Task: estimate the ML-DFT-r2SCAN result for the (001) surface of Hg7PtV16O48 [P-1].
Answer: E_vac − E_VBM 6.38 eV

Task: estimate the ML-DFT-r2SCAN result for SnCO2(010) surface [P21/c].
Answer: E_vac − E_VBM 5.53 eV

Task: estimate the ML-r2SCAN+rVV10 result for Ba14Mg6Sb6As4Se5(-112) surface [P-1].
Answer: E_vac − E_VBM 3.34 eV

Task: estimate the ML-r2SCAN+rVV10 result for the (110) surface of PdCrSnO6 [P42nm].
Answer: E_vac − E_VBM 6.88 eV

Q: What does ML-r2SCAN+rVV10 give for AlSiPS(116) surface [I-4m2]?
A: The E_vac − E_VBM is 5.39 eV.

Task: estimate the ML-DFT-r2SCAN result for Ga2SbS4(312) surface [I4/m].
Answer: E_vac − E_VBM 5.79 eV

Q: What does ML-r2SCAN+rVV10 give for Ag2HgHfTe2Se2(100) surface [C2]?
A: The E_vac − E_VBM is 5.25 eV.

Task: estimate the ML-DFT-PBEsol result for Zn3Zr5Re4O6N10(11-20) surface [R3m].
Answer: E_vac − E_VBM 4.19 eV

Task: estimate the ML-r2SCAN+rVV10 result for Tb3ThCoCu3Sb5(100) surface [F-43m] (remark: 4f levels left out).
Answer: E_vac − E_VBM 4.07 eV

Q: What does ML-DFT-r2SCAN give for FrSrCeSbO6(100) surface [F-43m]?
A: The E_vac − E_VBM is 4.44 eV.

Q: What does ML-r2SCAN+rVV10 give for Cs2TlI3(100) surface [Immm]?
A: The E_vac − E_VBM is 5.48 eV.

Task: estimate the ML-DFT-r2SCAN result for ZnIn2SnN4(001) surface [I-42m].
Answer: E_vac − E_VBM 4.86 eV

Task: estimate the ML-DFT-r2SCAN result for hafnium germanate(110) surface [P-421m].
Answer: E_vac − E_VBM 7.98 eV

Task: estimate the ML-DFT-r2SCAN result for strontium stannate(001) surface [Pnma].
Answer: E_vac − E_VBM 6.20 eV

Task: estimate the ML-DFT-r2SCAN result for Cs3Cd2VS6(001) surface [C2/c].
Answer: E_vac − E_VBM 4.39 eV

Task: estimate the ML-DFT-r2SCAN result for YGe2B6(01-15) surface [R3m].
Answer: E_vac − E_VBM 4.58 eV

Q: What does ML-DFT-r2SCAN give for the (010) surface of CSnO4 [Pmc21]?
A: The E_vac − E_VBM is 8.36 eV.

Q: What does ML-DFT-r2SCAN give for CsVN2(100) surface [I-42d]?
A: The E_vac − E_VBM is 2.86 eV.

Task: estimate the ML-DFT-r2SCAN result for gadolinium thiophosphate(100) surface [P21/c].
Answer: E_vac − E_VBM 6.67 eV

Q: What does ML-r2SCAN+rVV10 give for Be3Si3P3N11(01-12) surface [P3m1]?
A: The E_vac − E_VBM is 5.90 eV.

Task: estimate the ML-r2SCAN+D4 result for K2Th2Se5(021) surface [Cmc21].
Answer: E_vac − E_VBM 4.70 eV

Q: What does ML-r2SCAN+rVV10 give for In2Sn2O7(211) surface [Fd-3m]?
A: The E_vac − E_VBM is 6.21 eV.

Q: What does ML-DFT-r2SCAN give for the (001) surface of NdBr2Cl [Pm] (remark: 4f levels left out)?
A: The E_vac − E_VBM is 7.73 eV.

Task: estimate the ML-r2SCAN+U result for the (001) surface of Mn2(AsO4)F [C2/c].
Answer: E_vac − E_VBM 6.31 eV